Surrogate-model predictions

Compound	Symmetry	System	Theory	Remark	(0/2−) transition level above the valence band [eV]
monoclinic HfO2	P21/c	Mg on Hf's site next to Te on O's site	surrogate HSE06	shallow levels aren't counted	2.72